* Li6Mg6GaAlP8 (space group No. 216): ML-DFT-r2SCAN mean lattice thermal conductivity with one isotope of each element at 300 K by the Boltzmann equation in r2SCAN 5.4 W/(m K)
* Fr3Rb3Y2ZrS8 (space group No. 62): ML-r2SCAN+rVV10 mean lattice thermal conductivity with one isotope of each element at 300 K by the Boltzmann equation in r2SCAN 0.66 W/(m K)
* Fe2TiSi (space group Fm-3m), at 300 K: ML-DFT-r2SCAN isotopically pure lattice thermal conductivity 90 W/(m K)
* Ca3MgP8 (space group Pnma): ML-r2SCAN+rVV10 mean lattice thermal conductivity with one isotope of each element at 300 K by the Boltzmann equation in r2SCAN 2.94 W/(m K)
* PbGeS2 (space group No. 26): ML-r2SCAN+rVV10 mean lattice thermal conductivity with one isotope of each element at 300 K by the Boltzmann equation in r2SCAN 1.90 W/(m K)
* Ba2B5H13 (space group No. 164), T = 300 K: ML-r2SCAN+rVV10 isotopically pure lattice thermal conductivity 1.91 W/(m K)
* Cs3TlO2 (space group No. 59), T = 300 K: ML-DFT-r2SCAN isotopically pure lattice thermal conductivity 0.54 W/(m K)
* RbSmO2 (space group P63/mmc): ML-DFT-r2SCAN mean lattice thermal conductivity with one isotope of each element at 300 K by the Boltzmann equation in r2SCAN 6.9 W/(m K)